Calculated results with some random noise added

approximate HSE06 gives a tin atom occupying a gallium site paired with a fluorine atom at an interstitial site in crystalline InGaZnO4, with Ga and Zn ordered in rows (remark: F_i can rearrange into a lower defect) a binding energy (attraction positive) for Sn_Ga(+1) + F_i(-1) → Sn_Ga–F_i(0) of 1.1 eV.
approximate HSE06 gives Se on As's site next to Sn on Ga's site in zinc-blende GaAs a complex binding energy with E_F at mid-gap of -0.45 eV.
approximate HSE06 gives a complex of substitutional Ti on the Si sublattice and a vacant C site in 4H-SiC a reaction energy gain for Ti_Si(0) + v_C(-1) → Ti_Si–v_C(-1) of 2.63 eV.
approximate HSE06 predicts that Mg on the Hf sublattice as a nearest neighbour of substitutional In on the Hf site in baddeleyite-type HfO2 (remark: the host may rearrange around In_Hf–Mg_Hf(0); the host may rearrange around Mg_Hf(+1)) has a pair binding energy at total charge 0 of 1.04 eV.
approximate HSE06 predicts that the Li-on-Ga substitution in the first coordination shell of B on the Ga sublattice in wurtzite GaN in P63mc has a Fermi-level-dependent binding energy at mid-gap of 0.41 eV.
approximate HSE06 gives Cl on O's site next to F on O's site in monoclinic ZrO2 a binding energy of the pair in charge state 0 of 0.89 eV.
approximate HSE06 predicts that a nearest-neighbor pair of a N interstitial and substitutional B on the Al sublattice in wurtzite AlN has a +3/+2 level, VBM-referenced of 0.12 eV.
approximate HSE06 predicts that one Ti atom in place of a host Ga atom and Cl on the O sublattice on neighbouring sites in β-Ga2O3 has a +2/+1 ionization level above the VBM of 2.52 eV.
approximate r2SCAN gives N_int carrying total charge +3 in Al2O3 in R-3c (corundum) (remark: r2SCAN's barrier changed by +0.36 eV from the smaller supercell to the larger, so it may not be converged in the cell's size) a migration barrier (in all three dimensions) of 2.76 eV.